Estimates from a network trained on simulations for real and hypothetical materials:

La2Hf2Co3 in R-3m / ML-DFT-r2SCAN / magnon bandwidth 292 meV
Na2SrP4O12 in I-4 / ML-r2SCAN shifted to the HSE06 gap with spin–orbit coupling / refractive index at 589 nm for light polarized along c 1.57